# Surrogate-model predictions (not first-principles results)

- amorphous Fe70B25Mo5: ML-DFT-r2SCAN (remark: a learned potential made the glass) formation energy 0.03 eV/atom
- Al0.49Si0.31Ta0.14Zr0.06O1.82 glass: ML-r2SCAN+rVV10 (remark: a learned potential made the glass) formation energy -3.10 eV/atom
- Se0.47Sb0.37Ge0.16 glass: ML-r2SCAN+rVV10 (remark: a learned potential made the glass) formation energy -0.10 eV/atom
- Ge0.45Sn0.3Te0.25 glass: ML-r2SCAN+rVV10 (remark: a learned potential made the glass) formation energy 0.08 eV/atom
- Hf0.55Fe0.28P0.17 glass: ML-DFT-r2SCAN (remark: a learned potential made the glass) formation energy -0.36 eV/atom
- Fe0.83Ta0.1W0.07 glass: ML-DFT-r2SCAN (remark: a learned potential made the glass) formation energy 0.18 eV/atom
- Se0.54Ge0.32Te0.14 glass: ML-r2SCAN+rVV10 (remark: a learned potential made the glass) formation energy -0.14 eV/atom
- amorphous Al74Si26 oxynitride with 48% N: ML-r2SCAN+rVV10 (remark: a learned potential made the glass) formation energy -2.19 eV/atom
- S0.5Si0.22Te0.2Sb0.08 glass: ML-r2SCAN+rVV10 (remark: a learned potential made the glass) formation energy -0.41 eV/atom
- amorphous ZrO₂-Ta₂O₅-SiO₂ (22.7 mol% Ta₂O₅ and 19.6 mol% SiO₂, balance ZrO₂): ML-r2SCAN+rVV10 (remark: a learned potential made the glass) formation energy -3.29 eV/atom
- amorphous Hf93Si7 oxynitride with 50% N: ML-r2SCAN+rVV10 (remark: a learned potential made the glass) formation energy -2.64 eV/atom
- Se0.86Ga0.14 glass: ML-r2SCAN+rVV10 (remark: a learned potential made the glass) formation energy -0.13 eV/atom
- Fe0.53B0.21P0.2Zr0.06 glass: ML-DFT-r2SCAN (remark: a learned potential made the glass) formation energy -0.18 eV/atom
- amorphous Zr60Zn36Ni4 oxynitride with 35% N: ML-r2SCAN+rVV10 (remark: a learned potential made the glass) formation energy -2.35 eV/atom
- silicon boron calcium oxynitride glass (Si0.78B0.14Ca0.08O1.064N0.524): ML-r2SCAN+rVV10 (remark: a learned potential made the glass) formation energy -2.24 eV/atom
- amorphous Hf81Te19 oxide: ML-r2SCAN+rVV10 (remark: a learned potential made the glass) formation energy -3.22 eV/atom